Estimates, from a fitted model

# ML-estimated band gap energy [electronvolts]
CuNd0.8Al0.2S1.88Se0.12 2.15
CsAg2S6Se 2.26
AlSe4Br4 [Pca21] 2.21
CsSnTaS5 1.71
Al2S5Zr [Pbam] 2.33
Ga8Te13Zn 1.25
BaSe0.94S0.06O3 4.77
InNNb2S5 1.25
KLuSe2O8 4.82
Sr0.9Ba0.1NbNO2 2.00
CoCsPt2Se6 1.08
LiSe [C2/m] 1.51
VSe0.1S3.9 1.32
Ga1.45Sb0.55Se0.15 0.68
Na3ScF5.9Cl0.1 8.59
Pr6Se11Sr2 1.88